Values estimated by a neural network for materials that may not exist (not simulated directly).

| formula | method | remark | formation energy [eV/atom] |
|---|---|---|---|
| amorphous Si70Nb15Y15 oxynitride with 42% N | ML-r2SCAN+rVV10 | a learned potential made the glass | -2.24 |
| a-Si-Nb-Sr-O (cation ratio Si:Nb:Sr = 81:14:5) | ML-r2SCAN+rVV10 | a learned potential made the glass | -2.97 |
| amorphous tantalum bismuth titanium oxide (Ta₀.₄₄Bi₀.₃₆Ti₀.₂O₂.₀₄) | ML-r2SCAN+rVV10 | a learned potential made the glass | -2.61 |
| a-S-Si (34 at.% Si, balance S) | ML-r2SCAN+rVV10 | a learned potential made the glass | -0.61 |
| a-(Ti₀.₇Si₀.₂₃Ge₀.₀₇)O₂ | ML-r2SCAN+rVV10 | a learned potential made the glass | -3.09 |
| amorphous Co-Ni-Ti-Zr alloy (24 at.% Ni, 18 at.% Ti and 15 at.% Zr, balance Co) | ML-DFT (r2SCAN) | a learned potential made the glass | -0.15 |
| amorphous hafnium aluminum lanthanum oxide (Hf₀.₅₆Al₀.₃La₀.₁₄O₁.₇₈) | ML-r2SCAN+rVV10 | a learned potential made the glass | -3.62 |
| a-H-Ca-C-N (27 at.% Ca, 19 at.% C and 14 at.% N, balance H, mass density 2.217 g cm⁻³) | ML-r2SCAN+rVV10 | a learned potential made the glass | -0.63 |
| a-Hf₂₃.₆Sc₁₁.₆Al₄.₈O₃₆N₂₄ | ML-r2SCAN+rVV10 | a learned potential made the glass | -2.86 |
| amorphous Si70Cu27B3 oxide | ML-r2SCAN+rVV10 | a learned potential made the glass | -2.63 |
| a-As-Sr-Sb-Se (23 at.% Sr, 22 at.% Sb and 16 at.% Se, balance As) | ML-r2SCAN+rVV10 | a learned potential made the glass | -0.59 |
| amorphous aluminum silicon calcium oxide (Al₀.₆₆Si₀.₁₈Ca₀.₁₆O₁.₅₁) | ML-r2SCAN+rVV10 | a learned potential made the glass | -3.21 |
| a-Se-Te-Ge (32 at.% Te and 15 at.% Ge, balance Se) | ML-r2SCAN+rVV10 | a learned potential made the glass | -0.04 |
| a-Se-Te-As-Sb (33 at.% Te, 7 at.% As and 7 at.% Sb, balance Se) | ML-r2SCAN+rVV10 | a learned potential made the glass | 0.03 |
| amorphous P39Si37Ti24 oxide | ML-r2SCAN+rVV10 | a learned potential made the glass | -2.77 |
| a-Si₃₃.₄Mg₇.₃O₂₉.₆N₂₉.₆ | ML-r2SCAN+rVV10 | a learned potential made the glass | -1.96 |